Cu3TaTe3Po (R3m) was studied in ML-r2SCAN and r2SCAN+rVV10, where its ε_inf equals 9.3. Within ML-r2SCAN and r2SCAN+rVV10, ordered CdSe0.8S0.2 (#160) is found to have an ε_inf of 6.29. Within ML-r2SCAN and HSE06, LuTiO3 (R-3) is found to have an ε_inf of 4.59. Within ML-HSE06, Ca2InO3F (#129) is found to have an ε_inf of 3.20.